Estimates for ideal, clean interfaces

a film of Pnma LaYO3(001) on I4/m Ba2CaWO6(112) was studied in ML-predicted r²SCAN+rVV10, where its work of separation equals 1.97 J/m².